{"formula": "Ba2ZnGa(BO3)3", "sg": "P-1, no. 2", "xc": "ML-r2SCAN", "vibrational Helmholtz free energy at 600 K [meV per atom]": -21}
{"formula": "MgCdAg2P2S8", "sg": "I-4, no. 82", "xc": "ML-r2SCAN", "vibrational Helmholtz free energy at 600 K [meV per atom]": -136}
{"formula": "HoAgGe", "sg": "F-43m, no. 216", "xc": "ML-r2SCAN", "vibrational Helmholtz free energy at 600 K [meV per atom]": -205}
{"formula": "Ca(AsF6)F", "sg": "P-1, no. 2", "xc": "ML-r2SCAN", "vibrational Helmholtz free energy at 600 K [meV per atom]": -70}